Properties predicted by machine learning for known or invented materials (not simulated directly)

We ran ML-HSE06 + SOC on the Hg0.25Zn0.625Mg0.125Se/Al0.875Ga0.125As0.75Sb0.25 heterojunction on a (001) In0.3125Ga0.6875As0.9375P0.0625 substrate (remark: this method failed a lab check) and found that its electron barrier from the first layer into the second is 0.76 eV.

We ran ML-HSE06 + SOC on the In0.125Ga0.875N/In0.0625Al0.1875Ga0.75N heterojunction on a (0001) Al0.0625Ga0.9375N substrate (remark: this method failed a lab check) and found that its electron barrier from the first layer into the second is 0.39 eV.

We ran ML-HSE06 + SOC on the InAs0.5625P0.4375/In0.6875Al0.1875Ga0.125As heterojunction on a (001) GaSb substrate (remark: this method failed a lab check) and found that its electron barrier from the first layer into the second is 0.03 eV.

When the In0.25Ga0.75As0.1875Sb0.8125/In0.375Al0.25Ga0.375As0.25Sb0.75 heterojunction on a (001) GaSb substrate is calculated with ML-HSE06 + SOC (remark: this method failed a lab check), the electron barrier from the first layer into the second is 0.19 eV.

We ran ML-HSE06 + SOC on In0.0625Al0.625Ga0.3125As/In0.375Al0.3125Ga0.3125As on GaAs(110) (remark: this method failed a lab check) and found that its electron barrier from the first layer into the second is -0.27 eV.

We ran ML-HSE06 + SOC on the GaAs/Ge0.90625Sn0.09375 heterojunction on a (001) In0.125Al0.875As substrate (remark: this method failed a lab check) and found that its electron barrier from the first layer into the second is -0.10 eV.

We ran ML-HSE06 + SOC on the In0.5Ga0.5As/In0.3125Ga0.6875As0.25Sb0.75 heterojunction on a (001) AlP0.5625Sb0.4375 substrate (remark: this method failed a lab check) and found that its electron barrier from the first layer into the second is 0.45 eV.

When the Al0.625Ga0.375P/In0.3125Ga0.6875P heterojunction on a (110) GaAs0.625P0.375 substrate is calculated with ML-HSE06 + SOC (remark: this method failed a lab check), the electron barrier from the first layer into the second is 0.28 eV.

When the In0.4375Ga0.5625As/In0.5Ga0.5As0.3125Sb0.6875 heterojunction on a (001) GaSb substrate is calculated with ML-HSE06 + SOC (remark: this method failed a lab check), the electron barrier from the first layer into the second is 0.41 eV.

We ran ML-HSE06 + SOC on the GaAs/In0.125Al0.75Ga0.125P0.8125Sb0.1875 heterojunction on a (001) GaAs substrate (remark: this method failed a lab check) and found that its electron barrier from the first layer into the second is -0.03 eV.

When the InAs/GaAs heterojunction on a (001) InP substrate is calculated with ML-HSE06 + SOC (remark: this method failed a lab check), the electron barrier from the first layer into the second is 0.38 eV.

When the InAs0.125P0.875/In0.3125Ga0.6875As heterojunction on a (001) InP substrate is calculated with ML-HSE06 + SOC (remark: this method failed a lab check), the electron barrier from the first layer into the second is -0.23 eV.